Read every value below as a machine-learned estimate of what the stated method would give, not as a calculation or measurement. Some random noise has been added.

With the ML-estimated hybrid DFT (HSE06) functional, the binding energy (positive if they attract) (between neutral defects) for Al on Ga's site next to Te on O's site in β-Ga2O3 (C2/m) works out to 0.0 eV.
For interstitial Ag next to interstitial Mo in zinc-blende InP (F-43m), the ML-estimated hybrid DFT (HSE06) E_bind for neutral pair from neutral constituents (energy cost of separating the pair) is about 0.2 eV.
The value we adopt for the ML-estimated hybrid DFT (HSE06) binding energy (positive if they attract) (between neutral defects) of the Ru–Li complex ($\mathrm{Ru_{i}}$–$\mathrm{Li_{i}}$) in 3C-SiC is 0.97 eV.
For the association energy (> 0 is attractive) for neutral pair from neutral constituents of an O–Hf defect pair ($\mathrm{O_{As}}$–$\mathrm{Hf_{i}}$) in cubic BAs (F$\bar{4}$3m, #216), ML-estimated hybrid DFT (HSE06) yields 3.7 eV.
With ML-estimated hybrid DFT (HSE06), the association energy (positive if bound) for neutral defects for P on Zn's site next to interstitial Mo in zinc-blende ZnSe (F-43m) is 3.53 eV.
Using ML-estimated hybrid DFT (HSE06), we find that the pair binding energy for neutral defects (> 0 is attractive) for interstitial Ag next to interstitial Mn in ceria (CeO2) (Fm-3m) is 0.9 eV.
The ML-estimated hybrid DFT (HSE06) prediction for the binding energy (positive if they attract) (between neutral defects) of the vacancy–Pd complex (Va_Si–Pd_i) in zircon (ZrSiO4) is about 9.81 eV.
With the ML-estimated hybrid DFT (HSE06) functional, the binding energy (positive if they attract) (between neutral defects) for the vacancy-arsenic pair (V_O–As_Hf) in monoclinic ordered Hf0.5Zr0.5O2 (Pc, #7, an ordered alloy) works out to 1.7 eV.
The pairing energy (neutral pair from neutral constituents, positive if bound) obtained with ML-estimated hybrid DFT (HSE06) for a Na interstitial neighboring As-site Sb in CuAu-I ordered GaInAs₂ (an ordered alloy) is about 0.5 eV.
Using ML-estimated hybrid DFT (HSE06), we find that the binding energy (positive if they attract) (between neutral defects) for Si incorporated on the O sublattice neighboring Al incorporated on the Hf sublattice in ferroelectric orthorhombic hafnia is 2.9 eV.
The ML-estimated hybrid DFT (HSE06) prediction for the binding energy (positive if they attract) (between neutral defects) of a carbon–zinc defect pair (C<sub>Zr</sub>–Zn<sub>Zr</sub>) in HfZrO<sub>4</sub> (Pc, compositionally ordered alloy) is about -0.09 eV.
For a system consisting of a nitrogen interstitial adjacent to an antimony-for-oxygen substitution in Si2N2O (No. 36), the ML-estimated hybrid DFT (HSE06) binding energy (positive if they attract) (between neutral defects) is 3.6 eV.
With ML-estimated hybrid DFT (HSE06), the binding energy (isolated defects minus complex) for neutral pair from neutral constituents for the W–Au complex (W_i–Au_Si) in 4H-silicon carbide is 4.1 eV.
The ML-estimated hybrid DFT (HSE06) data give the binding energy Eb for neutral pair from neutral constituents (energy cost of separating the pair) for Br on As's site next to interstitial Cl in zinc-blende GaAs (F-43m) as 2.3 eV.
